Estimates for ideal, clean interfaces

Within ML-predicted r2SCAN+rVV10, the cubic YPt2(110)/cubic LuIr2(110) interface is found to have a work of separation per unit area of 4.63 J/m².
Within ML-predicted r2SCAN+rVV10, the hexagonal AlB2(10-11)/hexagonal YGa2(0001) interface is found to have a work of separation per unit area of 2.58 J/m².
Within ML-predicted r2SCAN+rVV10, the cubic Yb(100)/monoclinic Ga2O3(100) interface (remark: this method failed a lab check: work of separation) is found to have a work of separation per unit area of 1.36 J/m².
Within ML-predicted r2SCAN+rVV10, the monoclinic Cu6Sn5(001)/tetragonal Ba4Sb2O(001) interface (remark: this method failed a lab check: work of separation) is found to have a work of separation per unit area of 1.24 J/m².